formula & space group & functional & elastic modulus c$_{11}$ [GPa] \\
\hline
Yb$_{2}$Mg$_{2}$O$_{5}$ & Fmmm & ML-r2SCAN+U & 245 \\
Tl$_{2}$HfB$_{6}$S$_{3}$O$_{21}$ & P$\bar{1}$ & ML-r2SCAN+rVV10 & 74 \\
GaYO$_{2}$S & P4mm & ML-r2SCAN meta-GGA & 203 \\
SrZrGeAl & F$\bar{4}$3m & ML-r2SCAN meta-GGA & 96 \\
ZnSrS$_{2}$ & Pna2$_{1}$ & ML-r2SCAN meta-GGA & 73 \\
V$_{2}$TiCaO$_{8}$ & I$\bar{4}$m2 & ML-r2SCAN meta-GGA & 262 \\
ZnPd$_{2}$Ta & P4/nmm & ML-r2SCAN meta-GGA & 289 \\
Sn$_{3}$Zn$_{2}$Ca$_{3}$ & Cmcm & ML-r2SCAN meta-GGA & 88 \\
C$_{12}$O$_{26}$S$_{2}$ & P$\bar{1}$ & ML-r2SCAN+rVV10 & 25 \\
MgCd3V4O12 & Pm & ML-r2SCAN+U & 290 \\
CoK$_{2}$F$_{5}$ & Pbam & ML-r2SCAN+U+rVV10 & 66 \\
CuRuIrZn & F-43m & ML-r2SCAN meta-GGA & 269 \\
Sc3FeSn2N4 & P4/mmm & ML-r2SCAN meta-GGA & 275 \\
Si3Zn2Al4 & C2/m & ML-r2SCAN meta-GGA & 143 \\
Sn$_{8}$TaZr$_{3}$ & R3m & ML-r2SCAN meta-GGA & 164 \\
GaFe$_{3}$Ru$_{3}$ & Imm2 & ML-r2SCAN meta-GGA & 334 \\
Sr5P2O2 & Ima2 & ML-r2SCAN+rVV10 & 93 \\
BeCdSi2P4 & I-4 & ML-r2SCAN meta-GGA & 143 \\
Pd$_{2}$NiCuAl$_{2}$Ti$_{2}$ & Cm & ML-r2SCAN meta-GGA & 253 \\
AuSbO$_{4}$ & I$\bar{4}$ & ML-r2SCAN meta-GGA & 117 \\
Nb$_{4}$AgHf & Cmmm & ML-r2SCAN meta-GGA & 212 \\
GaNa$_{3}$Cs$_{6}$Sb$_{4}$ & P6$_{3}$/mmc & ML-r2SCAN+rVV10 & 30 \\
ReGa$_{2}$Mg$_{4}$ & I4$_{1}$/amd & ML-r2SCAN meta-GGA & 125 \\
Bi$_{2}$PdP$_{2}$O$_{8}$ & Cmcm & ML-r2SCAN meta-GGA & 129 \\